## MnCu3Sn4Sb4 (P3m1)
ML-r²SCAN+rVV10 results
shear modulus μ: 24 GPa

## Cr8SnO13 (P-4, no. 81)
ML-r²SCAN+U results
shear modulus μ: 75 GPa

## LaMg2Ga9 (R-3m, no. 166)
ML-r²SCAN results
shear modulus μ: 15 GPa

## Sr3Si2As4 (C2/c, no. 15)
ML-r²SCAN results
shear modulus μ: 31 GPa

## La4Hf12C4N11 (P4/mmm, no. 123)
ML-LDA results
shear modulus μ: 145 GPa

## ScTiPd6 (P-6m2, no. 187)
ML-r²SCAN results
shear modulus μ: 73 GPa

## C6H5NO7SnMo (P-1, no. 2)
ML-r²SCAN+rVV10 results
shear modulus μ: 9 GPa

## AgPd(SO4)2 (P-1, no. 2)
ML-r²SCAN results
shear modulus μ: 22 GPa